Estimates, from a fitted model

ML-estimated melting point [K]:
Mo$_{2}$Lu: 2200
Sc2Zn: 1400
Tl$_{7}$AsSe$_{9}$: 650
V$_{2}$Cs$_{2}$SeF$_{18}$: 410
CeSc6: 1500
Li5In2: 780
Sc$_{6}$Ge$_{3}$Pd$_{8}$: 1600
Rb$_{2}$GeP$_{3}$F$_{21}$: 420
CrBaS$_{4}$: 1200
Ba2Bi2S5: 1400
YbH$_{3}$: 1000
PbMg3F8: 1300
AlTbIn: 1500
TaCuP (space group Pnma): 1700
KSi$_{3}$: 1000
LiScSe2: 1600